At the ML-HSE06 hybrid DFT level, Li on Sr's site in SrSb2O4 (P21/c) (remark: further charges may be stable) shows a transition level ε(1+/0) measured from the VBM of 0.33 eV.

At the ML-r2SCAN meta-GGA level, a Rh substitutional on Hf in HfO$_2$ (#29) (remark: further charges may be stable) shows a transition level ε(1+/0) measured from the VBM of 1.26 eV.

According to ML-DD-RSH-CAM, O vacancy in C9H13NOS2 (P21/m) (remark: further charges may be stable) has a transition level ε(1+/0) measured from the VBM of 1.23 eV.

According to ML-HSE06 hybrid DFT, F on O's site in Al2SiO5 (Pnnm) (remark: further charges may be stable) has a transition level ε(1+/0) measured from the VBM of 5.59 eV.

According to ML-HSE06 hybrid DFT, a Br substitutional on Se in CsAs$_2$Se$_3$ (#62) (remark: further charges may be stable) has a transition level ε(1+/0) measured from the VBM of 1.30 eV.

According to ML-r2SCAN+rVV10 with HSE06 band edges, antisite Ga on the Zn sublattice in RbZnGaTe$_3$ (#8) (remark: further charges may be stable) has a transition level ε(1+/0) measured from the VBM of 1.29 eV.

According to ML-r2SCAN with HSE06 band edges, interstitial Ba in BaMg2N2 (P-3m1) (remark: further charges may be stable) has a transition level ε(1+/0) measured from the VBM of 2.20 eV.

At the ML-r2SCAN with HSE06 band edges level, a F substitutional on O in BaSi$_4$O$_9$ (#188) (remark: further charges may be stable) shows a transition level ε(1+/0) measured from the VBM of 4.95 eV.